ML estimates for real and hypothetical materials (not first-principles results)

Compound; Symmetry; Method; Remark; Result
MnZrO3; P-1; ML-r2SCAN+U; -; formation energy -3.1 eV atom⁻¹
glassy Lu2O3-SiO2 (37.9 mol% Lu2O3, balance SiO2); -; ML-r2SCAN with HSE06's shift; "a learned potential made the glass; this method failed a lab check"; predicted optical gap E_opt from Tauc extrapolation 6.0 eV